# Values estimated by a neural network

We ran ML-r²SCAN+rVV10 on GdGaO<sub>3</sub>(001) [Pnma] grown on Nb<sub>4</sub>O<sub>5</sub>(100) [P4<sub>2</sub>/nmc] (remark: this method failed a lab check) and found that its work of separation is 2.9 J/m². We ran ML-r²SCAN+rVV10 on Pna21 LiB3O5(100) on P-4m2 AlInP2(112) [zincblende (110)] (remark: this method failed a lab check) and found that its work of separation is 0.7 J/m².